Rough figures, taken from calculations and perturbed at random

compound; space group; case; method; remark; result
bixbyite In2O3; -; pair made of Zn substituting for In and Ga substituting for In; approximate HSE06; -; binding energy (Fermi energy at the conduction band edge, > 0 is attractive) -0.1 eV
theta-Al2O3; -; pair made of an O vacancy defect and Si substituting for Al; approximate HSE06; -; binding energy (Si_Al× + Vac_O× → (Si_Al–Vac_O)×, > 0 is attractive) 1.05 eV
monoclinic HfO2; No. 14; pair made of an O vacancy defect and C substituting for O; approximate HSE06; -; binding energy (C_O′′ + Vac_O× → (C_O–Vac_O)′′, > 0 is attractive) 0.32 eV
4H-SiC; P63mc; N on C's site next to a vacancy of C; approximate HSE06; -; binding energy (N_C• + Vac_C•• → (N_C–Vac_C)•••, > 0 is attractive) -1.22 eV
zircon-type HfSiO4; -; pair made of an O vacancy defect and N substituting for O; approximate HSE06; -; binding energy (N_O′ + Vac_O′′ → (N_O–Vac_O)′′′, > 0 is attractive) -0.53 eV
2H-MoS2; No. 194; pair made of a S vacancy defect and a Mo vacancy defect; approximate HSE06; -; binding energy (Vac_Mo′ + Vac_S′ → (Vac_Mo–Vac_S)′′, > 0 is attractive) 2.12 eV
diamond (C); -; pair made of a substitutional P atom and a substitutional As atom; approximate HSE06; "As_C–P_C(0) has rearranged away from the named sites; the host may rearrange around As_C–P_C(0)"; binding energy (As_C× + P_C× → (As_C–P_C)×, > 0 is attractive) 1.8 eV
HfZrO4; No. 7; pair made of C substituting for O and Al substituting for Zr, an ordered alloy; approximate HSE06; "the host may rearrange around Al_Zr–C_O(+5); Al_Zr–C_O(+5) may not be converged; the host may rearrange around C_O(+6); C_O(+6) may not be converged"; binding energy (Al_Zr′ + C_O•••••• → (Al_Zr–C_O)•••••, > 0 is attractive) 2.7 eV
β-Si3N4; No. 176; pair made of Al substituting for Si and Al substituting for Si; approximate HSE06; -; binding energy (neutral pair from neutral constituents, > 0 is attractive) -0.34 eV
baddeleyite (ZrO2); -; pair made of Si substituting for Zr and Mg substituting for Zr; approximate HSE06; "some electrons of Mg_Zr–Si_Zr(-3) may be the host's own; some electrons of Si_Zr(-2) may be the host's own"; binding energy (Fermi energy at the conduction band edge, > 0 is attractive) -0.21 eV
quartz (SiO2); No. 154; pair made of a H interstitial defect and Hf substituting for Si; approximate HSE06; -; binding energy (Hf_Si× + H_i• → (Hf_Si–H_i)•, > 0 is attractive) 0.72 eV
InP; -; pair made of Se substituting for P and Mg substituting for In; approximate HSE06; -; binding energy (neutral pair from neutral constituents, > 0 is attractive) 2.12 eV
GaN; -; pair made of a Li interstitial defect and C substituting for N; approximate HSE06; -; binding energy (C_N′ + Li_i• → (C_N–Li_i)×, > 0 is attractive) 0.6 eV
Ge; -; pair made of a H interstitial defect and a substitutional Al atom; approximate HSE06; -; binding energy (Fermi energy at the conduction band edge, > 0 is attractive) 0.26 eV
monoclinic Ga2O3; -; pair made of S substituting for O and Hf substituting for Ga; approximate HSE06; -; binding energy (neutral pair from neutral constituents, > 0 is attractive) -1.05 eV
BN; F-43m; Be on B's site next to C on B's site; approximate HSE06; -; binding energy (Fermi energy at the conduction band edge, > 0 is attractive) -0.54 eV
AlN; -; pair made of an Al vacancy defect and Zr substituting for Al; approximate HSE06; v_Al can rearrange into a lower defect; binding energy (Fermi energy at the valence band edge, > 0 is attractive) -0.53 eV
rutile TiO2; No. 136; pair made of a H interstitial defect and Nb substituting for Ti; approximate HSE06; sensitive to the host's soft mode; binding energy (neutral pair from neutral constituents, > 0 is attractive) 0.07 eV
Si; -; pair made of a substitutional Se atom and a substitutional Pt atom; approximate HSE06; -; binding energy (Pt_Si′ + Se_Si• → (Pt_Si–Se_Si)×, > 0 is attractive) 1.52 eV